# Output of a DFT surrogate (not first-principles results)

ML-HSE06, on the structure from r²SCAN predicts that PaUO4 in Cmc21 has an ε∞ (HSE06) of 6.5. ML-HSE06 predicts that Sb3O4F in P2/c has an ε∞ of 4.1. ML-r²SCAN gives Ge2SiP3 in C2/m a r2SCAN high-frequency relative permittivity of 10. ML-r²SCAN gives In2Zn3O6 in R3m an ε∞ of 4.5. ML-r²SCAN and HSE06 predicts that Ga2(HPO3)3 (gallium(III) phosphite) in P63/m has an ε∞ of 2.6. ML-HSE06 predicts that AcCuO2 in I4/m has an ε∞ of 4.1. ML-r²SCAN+U and HSE06 predicts that BiCrHfO6 in P42nm has an ε∞ of 5.0. ML-HSE06 gives Cu3Y3Sb4 in I-43d an ε∞ of 22. ML-HSE06 gives La2Na3H3S3O3 in P21/c an ε∞ of 3.7. ML-r²SCAN predicts that Al2Cd2Te5 in P-3m1 has a r2SCAN high-frequency relative permittivity of 8. ML-HSE06, on the structure from r²SCAN+U predicts that MnNa2O3 in C2/m has an ε∞ of 4.2. ML-r²SCAN gives Bi2Li3Na3F12 in I4/mcm a r2SCAN high-frequency relative permittivity of 2.4. ML-HSE06 gives Mg3OS2 in Cc an ε∞ of 3.6. ML-r²SCAN and r²SCAN+rVV10 gives ordered LiSe0.5S0.5 in Cm an ε∞ of 4.8. ML-HSE06 gives TaSbO5 in C2/c an ε∞ of 4.2. ML-HSE06 gives ZnBrF in Pnma an ε∞ of 3.0. ML-r²SCAN predicts that Pb3Rb2Br8 in P1 has a r2SCAN high-frequency relative permittivity of 3.8. ML-r²SCAN gives BiAsO4 (bismuth orthoarsenate) in C2/c a r2SCAN high-frequency relative permittivity of 4.6. ML-r²SCAN gives Ba2YTaO6 (barium yttrium tantalate) in C2/m an ε∞ of 4.3. ML-r²SCAN gives HgU2Ca2Sr3O12 in P21 an ε∞ of 4.2. ML-HSE06, on the structure from r²SCAN+rVV10 gives KGdS2 in C2/c an ε∞ (HSE06) of 4.5. ML-r²SCAN gives SnCu2O2 in C2/c a r2SCAN high-frequency relative permittivity of 8. ML-r²SCAN gives Ga4ZnMgO8 in Pbcn a r2SCAN high-frequency relative permittivity of 3.8. ML-r²SCAN predicts that NbTiLaO6 in P-31c has a r2SCAN high-frequency relative permittivity of 4.8. ML-r²SCAN+U and HSE06 gives CaGeSO5 in C2/c an ε∞ of 3.1. ML-HSE06 gives FeV3TaO8 in C2221 an ε∞ of 5.6. ML-HSE06 gives SnSrGeO5 in C2/c an ε∞ of 3.3. ML-HSE06, on the structure from r²SCAN+rVV10 gives HfSnSe3 in Pnma an ε∞ (HSE06) of 9. ML-r²SCAN gives AlZnNTe in R3m a r2SCAN high-frequency relative permittivity of 7.6. ML-HSE06+D3 predicts that Al5Sc3O12 in Ia-3d has an ε∞ of 3.5. ML-HSE06 gives beta-ZrBaP2O8 an ε∞ of 2.8. ML-HSE06 gives Zr2Ga4CuO8F6 in P21/c an ε∞ of 3.3.